Output of a DFT surrogate.

[ML-r2SCANh] CaTeO4 (Pbcn): electronic permittivity = 3.1